Estimated by a model fitted to DFT

Task: estimate the ML-HSE06 result for La substituting for Hf paired with Fe occupying one Hf site at nearest-neighbour distance in polar orthorhombic HfO2 (remark: shallow levels aren't counted).
Answer: thermodynamic +2/+1 level above the valence band 0.38 eV